Task: estimate the ML-r2SCAN result for MnRh2Ga3 in P4/mmm, No. 123.
Answer: interband ε2 (1 eV) 33.2

Q: What does ML-r2SCAN give for Ac9Ti4CuN9 in P63/mmc, No. 194?
A: The interband ε2 (1 eV) is 23.2.

Task: estimate the ML-r2SCAN result for Mg6SnCa2 in P-3m1.
Answer: interband ε2 (1 eV) 44.8

Q: What does ML-r2SCAN give for Sc2Mg2AgPt2In in P-4m2, No. 115?
A: The interband ε2 (1 eV) is 31.3.

Q: What does ML-r2SCAN give for SrZn2InGe in I4mm, No. 107?
A: The interband ε2 (1 eV) is 14.5.

Task: estimate the ML-r2SCAN result for Sc4MgRhIr2 in R-3m, No. 166.
Answer: interband ε2 (1 eV) 37.5

Q: What does ML-r2SCAN give for In2Mg2Ru in I4/mmm, No. 139?
A: The interband ε2 (1 eV) is 29.8.

Task: estimate the ML-r2SCAN result for La5Ge4 in Cmce, No. 64.
Answer: interband ε2 (1 eV) 23.8

Task: estimate the ML-r2SCAN result for Rh5Ir4Zn in P4/mmm, No. 123.
Answer: interband ε2 (1 eV) 71

Q: What does ML-r2SCAN give for MgNi2Zn4 in P42/mnm, No. 136?
A: The interband ε2 (1 eV) is 26.7.

Q: What does ML-r2SCAN give for Sc4Cu3Ga in Cmme, No. 67?
A: The interband ε2 (1 eV) is 14.9.

Q: What does ML-r2SCAN give for NiGeP2 in I-42d?
A: The interband ε2 (1 eV) is 18.9.

Task: estimate the ML-r2SCAN result for Mg3Hf2NbN6 in C2/m, No. 12.
Answer: interband ε2 (1 eV) 0.471

Task: estimate the ML-r2SCAN result for Sr3CaNi2Rh4 in Immm, No. 71.
Answer: interband ε2 (1 eV) 26.3

Task: estimate the ML-r2SCAN+U result for CuAsOsO6 in P-31c, No. 163.
Answer: interband ε2 (1 eV) 6.8

Q: What does ML-r2SCAN give for La2RuIn in P63cm?
A: The interband ε2 (1 eV) is 32.9.

Task: estimate the ML-r2SCAN result for Ti3Ir2Au3 in P-62m, No. 189.
Answer: interband ε2 (1 eV) 41.3

Q: What does ML-r2SCAN give for Sr6Al8GaNi3 in Pc?
A: The interband ε2 (1 eV) is 32.0.

Task: estimate the ML-r2SCAN result for Sr4V3Pt in P4/mmm, No. 123.
Answer: interband ε2 (1 eV) 24.3

Q: What does ML-r2SCAN+rVV10 give for SrRhBi2 in Cmcm, No. 63?
A: The interband ε2 (1 eV) is 27.1.

Task: estimate the ML-r2SCAN result for V13Ag3 in Amm2, No. 38.
Answer: interband ε2 (1 eV) 54.4

Task: estimate the ML-r2SCAN result for As in P63/mmc.
Answer: interband ε2 (1 eV) 10.6

Q: What does ML-r2SCAN give for Ir2Ga5 in P63/mmc, No. 194?
A: The interband ε2 (1 eV) is 21.2.

Task: estimate the ML-r2SCAN result for CaPt2Zn6 in C2/m, No. 12.
Answer: interband ε2 (1 eV) 41.5